CuPd (110)–rock salt-type lithium fluoride (110) interface by ML-r²SCAN+rVV10 with HSE06 band edges -> electron barrier 6.25 eV
ruthenium aluminide (110)–scheelite-type barium tungstate (101) interface by ML-r²SCAN+rVV10 with HSE06 band edges -> electron barrier 2.20 eV
cobalt aluminide (110)–rock salt-type lithium chloride (110) interface by ML-r²SCAN+rVV10 with HSE06 band edges -> electron barrier 3.71 eV
cadmium (0001)–matlockite-type lanthanum oxychloride (001) interface by ML-r²SCAN+rVV10 with HSE06 band edges -> electron barrier 1.41 eV
La(111) on Nb2O5(100) (B-type pentoxide structure) by ML-r²SCAN+rVV10 with HSE06 band edges -> electron barrier 0.34 eV
antimony (0001)–Zr-ended orthorhombic perovskite-type calcium zirconate (010) interface by ML-r²SCAN+rVV10 with HSE06 band edges -> electron barrier 3.02 eV
Sb(0001) on CaZrO3(001) (orthorhombic perovskite structure) by ML-r²SCAN+rVV10 with HSE06 band edges -> electron barrier 2.62 eV
Pt$_3$Sn (111)–zircon-type hafnium silicate (100) interface by ML-r²SCAN+rVV10 with HSE06 band edges -> electron barrier 3.18 eV
barium (110)–olivine-type beryllium aluminate (101) interface by ML-r²SCAN+rVV10 with HSE06 band edges -> electron barrier 3.29 eV
antimony (0001)–Sr-ended orthorhombic perovskite-type strontium stannate (010) interface by ML-r²SCAN+rVV10 with HSE06 band edges -> electron barrier 1.47 eV
titanium (0001)–zirconia (001) (tetragonal zirconia type) interface by ML-r²SCAN+rVV10 with HSE06 band edges -> electron barrier 0.93 eV
antimony (0001)–rock salt-type potassium bromide (001) interface by ML-r²SCAN+rVV10 with HSE06 band edges -> electron barrier 3.12 eV
Pt$_3$Sn (111)–orthorhombic perovskite-type yttrium orthoaluminate (001) interface by ML-r²SCAN+rVV10 with HSE06 band edges -> electron barrier 4.08 eV
Cu$_3$Au (111)–fluorite-type barium fluoride (110) interface by ML-r²SCAN+rVV10 with HSE06 band edges -> electron barrier 4.07 eV
Ir(001) on Li3PO4(110) (lithiophosphate structure) by ML-r²SCAN+rVV10 with HSE06 band edges -> electron barrier 4.92 eV
copper (111)–orthorhombic perovskite-type calcium zirconate (001) interface by ML-r²SCAN+rVV10 with HSE06 band edges -> electron barrier 1.91 eV
tantalum (110)–ilmenite-type magnesium titanate (10−14) interface by ML-r²SCAN+rVV10 with HSE06 band edges -> electron barrier 0.83 eV
tungsten (110)–gallium oxide (100) (β-gallia type) interface by ML-r²SCAN+rVV10 with HSE06 band edges -> electron barrier 0.29 eV
titanium nitride (001)–delafossite-type copper aluminum oxide (01−12) interface by ML-r²SCAN+rVV10 with HSE06 band edges -> electron barrier 0.95 eV
molybdenum (110)–B-type pentoxide-type tantalum pentoxide (111) interface by ML-r²SCAN+rVV10 with HSE06 band edges -> electron barrier 0.82 eV
Cu(001) on TiO2(110) (rutile structure) by ML-r²SCAN+rVV10 with HSE06 band edges -> electron barrier 0.46 eV
hafnium (0001)–bismite-type bismuth oxide (010) interface by ML-r²SCAN+rVV10 with HSE06 band edges -> electron barrier 1.07 eV
potassium (110)–X1 oxyorthosilicate-type lanthanum oxyorthosilicate (−101) interface by ML-r²SCAN+rVV10 with HSE06 band edges -> electron barrier 1.44 eV
CuAu(101) on PbWO4(001) (scheelite structure) by ML-r²SCAN+rVV10 with HSE06 band edges -> electron barrier 1.54 eV
palladium (001)–monoclinic tungsten trioxide-type tungsten trioxide (010) interface by ML-r²SCAN+rVV10 with HSE06 band edges -> electron barrier 0.11 eV
cobalt aluminide (110)–fluorite-type lead fluoride (111) interface by ML-r²SCAN+rVV10 with HSE06 band edges -> electron barrier 2.24 eV
iridium (001)–olivine-type beryllium aluminate (101) interface by ML-r²SCAN+rVV10 with HSE06 band edges -> electron barrier 4.94 eV
magnesium (0001)–β-NaFeO2-type lithium gallate (100) interface by ML-r²SCAN+rVV10 with HSE06 band edges -> electron barrier 0.79 eV
rhodium (001)–Si-ended X1 oxyorthosilicate-type lanthanum oxyorthosilicate (010) interface by ML-r²SCAN+rVV10 with HSE06 band edges -> electron barrier 2.71 eV
iridium (001)–rhombohedral trifluoride-type aluminum fluoride (11−20) interface by ML-r²SCAN+rVV10 with HSE06 band edges -> electron barrier 2.74 eV
titanium aluminide (101)–calcite-type calcium carbonate (10−14) interface by ML-r²SCAN+rVV10 with HSE06 band edges -> electron barrier 2.72 eV